A fitted model's guesses for known or invented materials (not calculations)

Calculations on Pm-3m PrMg(110) on F-43m CdTe(110) with ML-r²SCAN+rVV10 with HSE06 band edges (remark: this method failed a lab check; 4f levels left out) yield an electron barrier of -0.01 eV.
With ML-r²SCAN+rVV10 with HSE06 band edges, we obtain for Pm-3m TbZn(100) on P42/nmc HfO2(100), fit 3 (remark: this method failed a lab check; 4f levels left out) an electron barrier of 1.34 eV.
Calculations on bcc sodium(110)/orthorhombic calcium orthostannate (010) with ML-r²SCAN+rVV10 with HSE06 band edges (remark: this method failed a lab check) yield an electron barrier of 0.67 eV.
With ML-r²SCAN+rVV10 with HSE06 band edges, we obtain for orthorhombic Nb₂B₃(010)/orthorhombic distrontium germanide (001) (remark: this method failed a lab check) an electron barrier of 0.33 eV.
Calculations on titanium disilicide (111) (Fddd)/rhombohedral calcium cyanamide (011̄2) with ML-r²SCAN+rVV10 with HSE06 band edges (remark: this method failed a lab check) yield an electron barrier of 2.48 eV.
Calculations on hexagonal BaAg₅(112̄1)/cubic magnesium stannide (111) with ML-r²SCAN+rVV10 with HSE06 band edges (remark: this method failed a lab check) yield an electron barrier of 0.04 eV.
Calculations on I4/mmm La2BiO2(103) on P-3m1 CaCd2Sb2(01-11), fit 4 with ML-r²SCAN+rVV10 with HSE06 band edges (remark: this method failed a lab check) yield an electron barrier of 0.56 eV.
Calculations on fcc copper(111)/cubic iridium triphosphide (110) with ML-r²SCAN+rVV10 with HSE06 band edges (remark: this method failed a lab check) yield an electron barrier of 1.10 eV.
Calculations on orthorhombic copper germanium telluride (010)/rhombohedral bismuth selenide (0001) with ML-r²SCAN+rVV10 with HSE06 band edges (remark: this method failed a lab check) yield an electron barrier of -0.77 eV.
With ML-r²SCAN+rVV10 with HSE06 band edges, we obtain for titanium disilicide (010) (Fddd)/zinc-blende aluminum antimonide (110), lattice match 3 (remark: this method failed a lab check) an electron barrier of 0.94 eV.
Calculations on hexagonal tantalum diboride (101̄2)/orthorhombic barium hydride (100) with ML-r²SCAN+rVV10 with HSE06 band edges (remark: this method failed a lab check) yield an electron barrier of 1.24 eV.
With ML-r²SCAN+rVV10 with HSE06 band edges, we obtain for fcc copper(100)/rock-salt magnesium oxide (100) (remark: this method failed a lab check) an electron barrier of 3.37 eV.
Calculations on P63/mcm Hf5Ge3(10-10) on F-43m ZnSe(111)A with ML-r²SCAN+rVV10 with HSE06 band edges (remark: this method failed a lab check) yield an electron barrier of 0.53 eV.
Calculations on P63/mmc NiSb(10-10) on Fm-3m KCl(100), fit 2 with ML-r²SCAN+rVV10 with HSE06 band edges (remark: this method failed a lab check) yield an electron barrier of 3.93 eV.
Calculations on R-3m Y2C(10-14) on F-43m BP(111)B with ML-r²SCAN+rVV10 with HSE06 band edges (remark: this method failed a lab check) yield an electron barrier of 0.93 eV.
With ML-r²SCAN+rVV10 with HSE06 band edges, we obtain for orthorhombic platinum monogermanide (001)/orthorhombic Ba₃P₄(110) (remark: this method failed a lab check) an electron barrier of 0.39 eV.
With ML-r²SCAN+rVV10 with HSE06 band edges, we obtain for Fm-3m Au(110) on F-43m ScNiBi(100) (remark: this method failed a lab check) an electron barrier of 0.29 eV.
Calculations on P63/mmc Ti(10-10) on Fm-3m Mg2Sn(110) with ML-r²SCAN+rVV10 with HSE06 band edges (remark: this method failed a lab check) yield an electron barrier of 0.07 eV.
With ML-r²SCAN+rVV10 with HSE06 band edges, we obtain for cubic TiRu(111)/zinc-blende aluminum antimonide (110) (remark: this method failed a lab check) an electron barrier of 0.97 eV.
With ML-r²SCAN+rVV10 with HSE06 band edges, we obtain for I4/mmm Pt2Si(112) on P-43m Cu3TaSe4(110) (remark: this method failed a lab check) an electron barrier of 1.38 eV.
With ML-r²SCAN+rVV10 with HSE06 band edges, we obtain for hexagonal ruthenium(0001)/rhombohedral sodium yttrium sulfide (0001), lattice match 2 (remark: this method failed a lab check) an electron barrier of 2.61 eV.
With ML-r²SCAN+rVV10 with HSE06 band edges, we obtain for D03 triiron silicide (111)/ferroelectric orthorhombic zirconia(110) (remark: this method failed a lab check) an electron barrier of 1.58 eV.
With ML-r²SCAN+rVV10 with HSE06 band edges, we obtain for hexagonal niobium diselenide (0001)/XeAuF₇(112) (I4/m) (remark: this method failed a lab check) an electron barrier of 0.49 eV.
Calculations on tetragonal V₃B₂(100)/anti-Ruddlesden–Popper Ca₄Bi₂O(001) with ML-r²SCAN+rVV10 with HSE06 band edges (remark: this method failed a lab check) yield an electron barrier of 0.44 eV.
With ML-r²SCAN+rVV10 with HSE06 band edges, we obtain for bcc potassium(111)/hexagonal zinc sulfide (101̄0) [4H polytype], lattice match 3 (remark: this method failed a lab check) an electron barrier of 0.76 eV.
With ML-r²SCAN+rVV10 with HSE06 band edges, we obtain for B2 HoMg(110)/cubic sodium chloride (100), lattice match 2 (remark: this method failed a lab check; 4f levels left out) an electron barrier of 1.21 eV.
With ML-r²SCAN+rVV10 with HSE06 band edges, we obtain for hexagonal tantalum diboride (0001)/cubic gadolinium gallium garnet (110) (remark: this method failed a lab check; 4f levels left out) an electron barrier of 1.15 eV.
With ML-r²SCAN+rVV10 with HSE06 band edges, we obtain for tetragonal iron palladium (001)/half-Heusler HoAuSn(110) (remark: this method failed a lab check; 4f levels left out) an electron barrier of 0.10 eV.
Calculations on monoclinic titanium monoxide (201̄)/rhombohedral RbErS₂(101̄4) with ML-r²SCAN+rVV10 with HSE06 band edges (remark: this method failed a lab check; 4f levels left out) yield an electron barrier of 0.36 eV.
Calculations on rhombohedral antimony(0001)/orthorhombic SrCaSi(001) with ML-r²SCAN+rVV10 with HSE06 band edges (remark: this method failed a lab check) yield an electron barrier of 0.50 eV.
With ML-r²SCAN+rVV10 with HSE06 band edges, we obtain for cubic LuPd(111)/tetragonal zinc germanium phosphide (101) (remark: this method failed a lab check) an electron barrier of 0.95 eV.
With ML-r²SCAN+rVV10 with HSE06 band edges, we obtain for fcc platinum(100)/orthorhombic thorium disulfide (001), lattice match 4 (remark: this method failed a lab check) an electron barrier of 0.46 eV.